Surrogate-model predictions

{"compound": "Pnma Ni2Si(100) on I4/mmm Ca4As2O(001)", "method": "ML-predicted r2SCAN+rVV10", "remark": "this method failed a lab check: work of separation", "work per unit area to separate the interface into two free surfaces [J/m2]": 1.98}